Estimates from a network trained on simulations for known or invented materials (not simulated directly)

With ML-r2SCAN, we obtain for Hf₂Ti₂B₃ [C2/m, #12] an E_coh of 6.58 eV/atom.
With ML-r2SCAN, we obtain for Y₅LiSi₂ [I4/mcm, #140] a stiffness coefficient c13 of 38 GPa.
Calculations on non-crystalline 88.7Ga₂O₃-11.3ZnO (mol%) with ML-r2SCAN with HSE06's shift (remark: a learned potential made the glass; this method failed a lab check) yield a refractive index at 633 nm of 1.895.
With ML-r2SCAN+rVV10, we obtain for KBeAsO₄ [I4̄, #82] an estimated V(∂Eg^dir/∂V) of -2.69 eV.
Calculations on La₃Co₂O₆ [I4/mmm, #139] with ML-r2SCAN+U yield a current spin polarization of 35 %.
Calculations on Sr₂AlSbO₅ [Pbcm, #57] (temp. 300 K) with ML-r2SCAN yield a percent of lattice heat conduction due to interband phonon tunneling of 13.0.
With ML-r2SCAN, we obtain for BaAg4In6 [P-6m2] a N(EF) of 0.333 per eV per atom.
With ML-r2SCAN, we obtain for Y2Rh3PtSn4 [P-4m2] a cohesion energy calculated with SO coupling of 4.86 eV/atom.